Ca3Cd2Si3O12 (space group I41/a) by ML-r2SCAN+U (remark: without LO-TO splitting) -> maximum zone-center phonon frequency (no LO-TO splitting) 990 1/cm
O$_{4}$Sr$_{2}$Zr (space group I4/mmm) by ML-r2SCANh (remark: without LO-TO splitting) -> maximum zone-center phonon frequency (no LO-TO splitting) 641 1/cm
Al$_{2}$CaGe$_{2}$O$_{8}$ (space group P2$_{1}$) by ML-r2SCAN (remark: without LO-TO splitting) -> maximum zone-center phonon frequency (no LO-TO splitting) 961 1/cm
ordered K$_{0.4}$Na$_{0.6}$I$_{0.2}$Cl$_{0.8}$ (space group P4bm) by ML-r2SCAN (remark: without LO-TO splitting) -> maximum zone-center phonon frequency (no LO-TO splitting) 237 1/cm
Mg$_{2}$NbO$_{6}$Sb (space group R3) by ML-r2SCAN (remark: without LO-TO splitting) -> maximum zone-center phonon frequency (no LO-TO splitting) 770 1/cm
ZnIn2SiO6 (space group R3) by ML-r2SCANh (remark: without LO-TO splitting) -> maximum zone-center phonon frequency (no LO-TO splitting) 737 1/cm
La$_{2}$O$_{9}$Si$_{3}$ (space group P6$_{3}$/m) by ML-r2SCAN (remark: without LO-TO splitting) -> maximum zone-center phonon frequency (no LO-TO splitting) 1075 1/cm
IO$_{5}$Pr$_{2}$S (space group P$\bar{1}$) by ML-r2SCAN+U (remark: without LO-TO splitting) -> maximum zone-center phonon frequency (no LO-TO splitting) 1044 1/cm